Estimated by a model fitted to DFT

Formula & Theory & Remark & Work of separation [J/m²] \\
\hline
P6322 BaAl2O4(0001) on F-43m GaSb(111)A & ML-estimated r2SCAN+rVV10 & - & 0.88 \\
MgAu(110) on TiAl(001) & ML-estimated r2SCAN+rVV10 & - & 3.02 \\
P213 CoSi(111) on Fd-3m ZrMo2(111) & ML-estimated r2SCAN+rVV10 & - & 4.78 \\
RbLuS$_{2}$(10$\bar{1}$4) on cubic SrZrO$_{3}$(110) & ML-estimated r2SCAN+rVV10 & - & 0.83 \\
MnPd(001) on CaSe(100) & ML-estimated r2SCAN+rVV10 & this method failed a lab check: work of separation & 1.25 \\
MoO$_{3}$(100) on ZnSiAs$_{2}$(110) & ML-estimated r2SCAN+rVV10 & - & 0.68 \\
Sm$_{2}$O$_{2}$S(01$\bar{1}$1) on CuSbS$_{2}$(100) & ML-estimated r2SCAN+rVV10 & - & 0.72 \\
Re(0001) on MoSi2(110) (molybdenum disilicide structure) & ML-estimated r2SCAN+rVV10 & this method has passed no lab check, and failed one on pairs that react & 4.69 \\
Zr(0001)/V-terminated V$_{2}$AlC(0001) (211 MAX type) interface & ML-estimated r2SCAN+rVV10 & this method has passed no lab check, and failed one on pairs that react & 4.36 \\
P-43m Cu3NbS4(110) on Pnma CaZrO3(100) & ML-estimated r2SCAN+rVV10 & - & 1.01 \\
Fm-3m Pt(111) on R-3 BaSnF6(01-12) & ML-estimated r2SCAN+rVV10 & this method failed a lab check: work of separation & 0.5 \\
Pm-3n V3Si(100) on P-3m1 La2O3(0001) & ML-estimated r2SCAN+rVV10 & this method failed a lab check: work of separation & 1.94 \\
AuSn$_{4}$(001) on TiAl(001) & ML-estimated r2SCAN+rVV10 & - & 3.27 \\
PdAs$_{2}$(111) on Sc$_{2}$C(0001) & ML-estimated r2SCAN+rVV10 & - & 3.24 \\
Rh(111)/Si$_{3}$N$_{4}$(10$\bar{1}$0) (α-silicon nitride structure) interface & ML-estimated r2SCAN+rVV10 & this method failed its lab check & 2.82 \\
MgO(100) on PbBrF(001) & ML-estimated r2SCAN+rVV10 & - & 0.32 \\
Tl(0001) on BN(110) (zinc blende structure) & ML-estimated r2SCAN+rVV10 & this method failed its lab check & 0.74 \\
I41md TaP(001) on I4/mcm Mo5Si3(100) & ML-estimated r2SCAN+rVV10 & - & 4.96 \\
Cmcm Nb2B3(010) on Cmce Ga(001) & ML-estimated r2SCAN+rVV10 & - & 3.43 \\
Cs(100) on Th(100) & ML-estimated r2SCAN+rVV10 & - & 0.44 \\
Fm-3m Au(100) on Fm-3m Cu(111) & ML-estimated r2SCAN+rVV10 & - & 2.97 \\
V$_{3}$Si(100) on SnTe(110) & ML-estimated r2SCAN+rVV10 & this method failed a lab check: work of separation & 2.16 \\
PrH$_{2}$(110) on YH$_{2}$(111) & ML-estimated r2SCAN+rVV10 & - & 0.92 \\
Pd$_{3}$S(001) on Pd(100) & ML-estimated r2SCAN+rVV10 & - & 2.74 \\